| formula | method | remark | p-type Schottky barrier height [eV] |
|---|---|---|---|
| Fm-3m VN(100) on Pm-3m ScF3(110) | ML-r2SCAN+rVV10 with HSE06 band edges | this method failed a lab check | 6.93 |
| HfC(100)/BiOCl(001) | ML-r2SCAN+rVV10 with HSE06 band edges | this method failed a lab check | 3.75 |
| SrMg(110)/SnWO4(110) | ML-r2SCAN+rVV10 with HSE06 band edges | this method failed a lab check | 1.80 |
| LaMg(110)/Sr3Ti2O7(001) | ML-r2SCAN+rVV10 with HSE06 band edges | this method failed a lab check | 3.46 |
| Na(111)/ZrS2(0001) | ML-r2SCAN+rVV10 with HSE06 band edges | this method failed a lab check | 1.45 |
| WC(10-10)/CrS2(0001) [P63/mmc] | ML-r2SCAN+rVV10 with HSE06 band edges | this method failed a lab check | 0.68 |
| Al(111)/Ga4Sn3O12(001) [P-1] | ML-r2SCAN+rVV10 with HSE06 band edges | this method failed a lab check | 3.80 |
| ZrH2(112)/ZnGeP2(110) | ML-r2SCAN+rVV10 with HSE06 band edges | this method failed a lab check | 0.75 |
| Pd7Se2(10-1)/ferroelectric orthorhombic ZrO2(100) | ML-r2SCAN+rVV10 with HSE06 band edges | this method failed a lab check | 3.70 |
| P63/mmc TaS2(0001) on Pm-3m CsPbF3(100) | ML-r2SCAN+rVV10 with HSE06 band edges | this method failed a lab check | -0.05 |
| P42/mnm MoO2(101) on F-43m AlP(110) | ML-r2SCAN+rVV10 with HSE06 band edges | this method failed a lab check | 1.33 |
| Th(100)/CaS(100) | ML-r2SCAN+rVV10 with HSE06 band edges | this method failed a lab check | 3.04 |
| bcc W(110)/TlCl(110) | ML-r2SCAN+rVV10 with HSE06 band edges | this method failed a lab check | 2.23 |
| HfSiS(001)/ZnSb(100) | ML-r2SCAN+rVV10 with HSE06 band edges | this method failed a lab check | 0.25 |
| Mo(110)/AlGaAs2(112) [zincblende (110)] | ML-r2SCAN+rVV10 with HSE06 band edges | this method failed a lab check | 1.11 |
| Cu2GeTe3(010)/SrZrN2(10-14) | ML-r2SCAN+rVV10 with HSE06 band edges | this method failed a lab check | 0.75 |